# Approximate values from a learned model for materials that may not exist (not first-principles results)

compound	symmetry	method	predicted excess of the optical onset over the energy gap [eV]
Fr₂CsMn₂PbCl₉	R3̄m, No. 166	ML-r2SCAN+U shifted to the HSE06 gap	0.180